Estimates, from a fitted model

ML-estimated bandgap [electron-volts]:
AlAsSe3 = 1.8
AgAl0.98Ga0.02Te2 = 2.2
Yb0.6Tm0.4VO4 = 3.6
CuBi2S4 = 0.53
GeSn6Br8 = 2.0
YV2ScO8 = 3.5
RbPbF2.4Cl0.6 = 4.3
Ge0.04Te0.96Pb0.98S0.02 = 0.32